- ML WSi2N4/PdTe2 interface: ML-r²SCAN+rVV10 unrelaxed interfacial cleavage energy 0.27 J m-2
- a-SiO2/a-HfO2 heterostructure with a ternary oxide interlayer of 75 cation% Y and 25 cation% Ag: ML-r2SCAN (remark: a learned potential made the glass; this method failed a lab check; the HfO2 is largely crystalline) threshold voltage shift -0.705 V